| Formula | Functional | Remark | Total dielectric constant (electronic + ionic) |
|---|---|---|---|
| amorphous Ti73B27 oxide | ML-r2SCAN meta-GGA | a learned potential made the glass | 20.6 |
| 33.1Al2O3-49.6ZrO2-17.3Ta2O5 glass (mol%) | ML-r2SCAN meta-GGA | a learned potential made the glass | 15.8 |
| 33.3Al2O3-40HfO2-20ZrO2-6.7CaO glass (mol%) | ML-r2SCAN meta-GGA | a learned potential made the glass | 14.3 |
| Al0.78B0.12Si0.1O0.62N0.62 glass | ML-r2SCAN meta-GGA | a learned potential made the glass | 8.8 |
| 46TiO2-43ZrO2-11CaO glass (mol%) | ML-r2SCAN meta-GGA | a learned potential made the glass | 24.7 |
| Sr43As33S24 glass | ML-r2SCAN meta-GGA | a learned potential made the glass | 15.3 |
| glassy W90B10 (mass density 2.391 g cm⁻³) | ML-r2SCAN meta-GGA | a learned potential made the glass | 17.0 |
| 32.4K2O-52.9SiO2-14.7Na2O glass (mol%) | ML-r2SCAN meta-GGA | a learned potential made the glass | 6.93 |